Estimated by a model fitted to DFT

crystal & method & remark & ideal work of separation [J/m^2] \\
\hline
hexagonal Ru(10-10) grown on emplectite BiCuS2(001) & ML-r²SCAN+rVV10 & this method failed a lab check: work of separation & 2.33 \\
Fm-3m Rh(111) on R-3m NaYS2(0001) & ML-r²SCAN+rVV10 & this method failed a lab check: work of separation & 0.49 \\